Estimates from a network trained on simulations (not first-principles results).

| formula | symmetry | system | theory | result |
|---|---|---|---|---|
| IrZr2B2 | Immm, No. 71 | - | ML-DFT (r2SCAN) | resistivity–mean free path product along the worst axis 18.5 ×10⁻¹⁶ Ω m² |
| Ca9Zn9Ge12Pd5Pt | P2/m, No. 10 | - | ML-DFT (r2SCAN) | atomisation energy per atom 3.50 eV per atom |
| Ni3Co7 | P63mc, No. 186 | neutral nickel vacancy, Ni-rich limit | ML-DFT (r2SCAN) | net magnetic moment change Δμ 0.07 μB |
| CdCu2GeTe2S2 | C2, No. 5 | - | ML-r2SCAN+rVV10 | universal anisotropy factor AU 0.89 |
| Ni3As | Cmcm, No. 63 | - | ML-DFT (r2SCAN) | atomic volume 11.6 Å3/atom |
| MnNi2As2 | Ibam, No. 72 | - | ML-DFT (r2SCAN) | FM stabilisation energy against the most favourable competing order -54 meV per magnetic atom |
| Na2KPS4 | I-42m, No. 121 | - | ML-r2SCAN+rVV10 shifted to the HSE06 gap | photon energy hν at the 1 per micron onset of direct absorption 4.50 eV |
| VCa5 | P4/mmm, No. 123 | - | ML-DFT (r2SCAN) | volume-specific absorption cross-section σ_abs/V of a small sphere in H₂O (400–700 nm) 53.7 μm²/μm³ |